Rough figures, taken from calculations and perturbed at random

{"compound": "monoclinic HfO2", "system": "Ca at a Hf site paired with an In atom occupying a Hf site", "method": "approximate HSE06", "remark": "the host may rearrange around Ca_Hf–In_Hf(0); the host may rearrange around Ca_Hf(0); the host may rearrange around In_Hf(+1)", "binding energy (positive if they attract) (Fermi level at the host's own trapped hole's level) [eV]": 1.17}